rhombohedral Sr6YSc(AlO3)6 in No. 148 was studied in ML-DFT (r2SCAN) (remark: without LO-TO splitting), where its maximum zone-center phonon frequency (no LO-TO splitting) equals 920 cm^-1.

rhombohedral Zn2AlGd3S8 in No. 166 was studied in ML-DFT (r2SCAN) (remark: without LO-TO splitting), where its maximum zone-center phonon frequency (no LO-TO splitting) equals 368 cm^-1.

Within ML-DFT (r2SCAN), tetragonal BaTiN2 in No. 129 (remark: without LO-TO splitting) is found to have a maximum zone-center phonon frequency (no LO-TO splitting) of 767 cm^-1.

Within ML-r2SCAN+U, monoclinic ZnTi2O2(PO4)2 in No. 14 (remark: without LO-TO splitting) is found to have a maximum zone-center phonon frequency (no LO-TO splitting) of 1155 cm^-1.

Within ML-DFT (r2SCAN), monoclinic Rb2MoO4 in No. 5 (remark: without LO-TO splitting) is found to have a maximum zone-center phonon frequency (no LO-TO splitting) of 903 cm^-1.

Within ML-DFT (r2SCAN), rhombohedral CdAg21H7S15 in No. 166 (remark: without LO-TO splitting) is found to have a maximum zone-center phonon frequency (no LO-TO splitting) of 1622 cm^-1.

Within ML-DFT (r2SCAN), monoclinic PdInF5 in No. 14 (remark: without LO-TO splitting) is found to have a maximum zone-center phonon frequency (no LO-TO splitting) of 576 cm^-1.

orthorhombic Ca2CuAs2 in No. 36 was studied in ML-r2SCAN+rVV10 (remark: without LO-TO splitting), where its maximum zone-center phonon frequency (no LO-TO splitting) equals 251 cm^-1.

Within ML-DFT (r2SCAN), Ni3Cr8SnS16 in R3m (remark: without LO-TO splitting) is found to have a maximum zone-center phonon frequency (no LO-TO splitting) of 384 cm^-1.

Within ML-DFT (r2SCAN), orthorhombic CuPtB in No. 43 (remark: without LO-TO splitting) is found to have a maximum zone-center phonon frequency (no LO-TO splitting) of 712 cm^-1.

Ba(N3)Cl in P21/m was studied in ML-r2SCANh (remark: without LO-TO splitting), where its maximum zone-center phonon frequency (no LO-TO splitting) equals 2197 cm^-1.

Within ML-PBE0, triclinic Ba3Si6O7(SnN2)2N4 in No. 1 (remark: without LO-TO splitting) is found to have a maximum zone-center phonon frequency (no LO-TO splitting) of 1103 cm^-1.

Within ML-DFT (r2SCAN), SrCa3Si2 in Pmc21 (remark: without LO-TO splitting) is found to have a maximum zone-center phonon frequency (no LO-TO splitting) of 265 cm^-1.

Within ML-r2SCAN+rVV10, rhombohedral As2TeS6 in No. 146 (remark: without LO-TO splitting) is found to have a maximum zone-center phonon frequency (no LO-TO splitting) of 385 cm^-1.

Within ML-DFT (r2SCAN), tetragonal Li2HfSe3 in No. 141 (remark: without LO-TO splitting) is found to have a maximum zone-center phonon frequency (no LO-TO splitting) of 293 cm^-1.

Al4In2WO12 in P312 was studied in ML-PBEsol+U (remark: without LO-TO splitting), where its maximum zone-center phonon frequency (no LO-TO splitting) equals 835 cm^-1.